Machine-learning estimates, not calculations

surrogate HSE06 gives a complex of Ag at an Al site and substitutional Y on the Al sublattice in α-Al2O3 a reaction energy gain for Ag_Al(-2) + Y_Al(0) → Ag_Al–Y_Al(-2) of 0.23 eV.